Estimated by a model fitted to DFT

Task: estimate the surrogate r2SCAN+rVV10 result for cubic MgRh₂O₄ (110) covered by tetragonal Mo₃B₂ (201) (remark: this method failed a lab check: work of separation).
Answer: work of separation 3.96 J/m²

Q: What does surrogate r2SCAN+rVV10 give for the scheelite-type LiYF₄ (101)/Cu (111) interface (remark: this method failed a lab check: a work of adhesion's change between two substrates)?
A: The work of separation is 0.43 J/m².

Q: What does surrogate r2SCAN+rVV10 give for bcc Li (110) covered by hexagonal MnSb (101̄1)?
A: The work of separation is 2 J/m².

Q: What does surrogate r2SCAN+rVV10 give for R-3m BaGeF6(10-10) on I-42m Zr3GeO8(001)?
A: The work of separation is 0.56 J/m².

Task: estimate the surrogate r2SCAN+rVV10 result for P6/mmm SrPd5(10-10) on F-43m SiC(100) (remark: this method failed a lab check: work of separation).
Answer: work of separation 4.77 J/m²

Task: estimate the surrogate r2SCAN+rVV10 result for Pm-3m AuZn(100) on I4/mmm In(110).
Answer: work of separation 1.7 J/m²

Task: estimate the surrogate r2SCAN+rVV10 result for β-Mo₂N (001) covered by rock-salt PaN (100).
Answer: work of separation 2.9 J/m²

Q: What does surrogate r2SCAN+rVV10 give for zinc-blende ZnTe (110) covered by WC-type ZrTe (101̄0) (remark: this method failed a lab check: work of separation)?
A: The work of separation is 0.22 J/m².

Task: estimate the surrogate r2SCAN+rVV10 result for cubic Li₂AgSb (100) covered by tetragonal Ti₄O₅ (001) (remark: this method failed a lab check: work of separation).
Answer: work of separation 1.32 J/m²

Task: estimate the surrogate r2SCAN+rVV10 result for orthorhombic AgCuS (001) covered by cubic Co₂MnSi (111) (remark: this method failed a lab check: work of separation).
Answer: work of separation 2.82 J/m²

Q: What does surrogate r2SCAN+rVV10 give for tetragonal InGaSb₂ (100) [zincblende (110)] covered by cubic LaMg₂ (100) (remark: this method failed a lab check: work of separation)?
A: The work of separation is 1.98 J/m².

Task: estimate the surrogate r2SCAN+rVV10 result for CuZn(110) on GeO2(110) (rutile structure) (remark: this method failed a lab check: a work of adhesion's change between two substrates).
Answer: work of separation 1.11 J/m²

Q: What does surrogate r2SCAN+rVV10 give for sulvanite-type Cu₃VSe₄ (100) covered by rock-salt PaAs (100) (remark: this method failed a lab check: work of separation)?
A: The work of separation is 1.13 J/m².

Task: estimate the surrogate r2SCAN+rVV10 result for tetragonal CuAu (110) covered by cementite-type Cr₃C (001).
Answer: work of separation 3.9 J/m²

Q: What does surrogate r2SCAN+rVV10 give for orthorhombic ScSi (111) covered by hexagonal Hf₂S (101̄2)?
A: The work of separation is 2.69 J/m².

Task: estimate the surrogate r2SCAN+rVV10 result for cubic ZrIr₃ (100) covered by tetragonal Ta₂B (001).
Answer: work of separation 6.86 J/m²

Task: estimate the surrogate r2SCAN+rVV10 result for fcc Al (111) covered by cubic Mo₃Si (110).
Answer: work of separation 4.56 J/m²

Task: estimate the surrogate r2SCAN+rVV10 result for I4/mmm TaNi2(001) on Pm-3m ErMg(111).
Answer: work of separation 3.57 J/m²

Task: estimate the surrogate r2SCAN+rVV10 result for Fm-3m HfB12(110) on Im-3m Mo(110).
Answer: work of separation 5.64 J/m²

Task: estimate the surrogate r2SCAN+rVV10 result for kagome CoSn (0001) covered by tetragonal CoGa₃ (001).
Answer: work of separation 3.17 J/m²

Task: estimate the surrogate r2SCAN+rVV10 result for cubic Xe (110) covered by A15 Cr₃Si (100) (remark: this method failed a lab check: work of separation).
Answer: work of separation 0.31 J/m²

Task: estimate the surrogate r2SCAN+rVV10 result for cubic RuSi (110) covered by orthorhombic ScSi (010) (remark: this method failed a lab check: work of separation).
Answer: work of separation 3.03 J/m²

Task: estimate the surrogate r2SCAN+rVV10 result for P4/mbm Ta3B2(100) on P42/mnm SnO2(110) (remark: this method failed a lab check: work of separation).
Answer: work of separation 3.27 J/m²

Q: What does surrogate r2SCAN+rVV10 give for orthorhombic Fe₃Al₂Si₄ (010) covered by MAX-phase Zr₂InN (101̄0)?
A: The work of separation is 1.94 J/m².

Task: estimate the surrogate r2SCAN+rVV10 result for zircon-type YVO₄ (100) covered by rhombohedral RbSmO₂ (0001).
Answer: work of separation 0.52 J/m²

Q: What does surrogate r2SCAN+rVV10 give for I41/amd Zr9S2(001) on Fm-3m NdSb(100)?
A: The work of separation is 1.97 J/m².

Task: estimate the surrogate r2SCAN+rVV10 result for tetragonal BaSrTi₂O₆ (110) [perovskite (100)] covered by trigonal Sc₂C (0001) (remark: this method failed a lab check: work of separation).
Answer: work of separation 2.83 J/m²

Q: What does surrogate r2SCAN+rVV10 give for R-3c Al2O3(11-23) on P63mc GaN(10-10)?
A: The work of separation is 1.86 J/m².

Q: What does surrogate r2SCAN+rVV10 give for tetragonal Sr₄As₂O (001) covered by SiO₂ (001) (P4₁2₁2)?
A: The work of separation is 2.95 J/m².

Q: What does surrogate r2SCAN+rVV10 give for Fd-3m MgCu2(110) on P-3m1 CaZn2As2(10-11) (remark: this method failed a lab check: work of separation)?
A: The work of separation is 1.58 J/m².

Task: estimate the surrogate r2SCAN+rVV10 result for C15 YNi₂ (100) covered by cubic DyH₂ (110).
Answer: work of separation 2.06 J/m²

Q: What does surrogate r2SCAN+rVV10 give for trigonal BaMg₂Sb₂ (0001) covered by cubic SrZrO₃ (110)?
A: The work of separation is 1.05 J/m².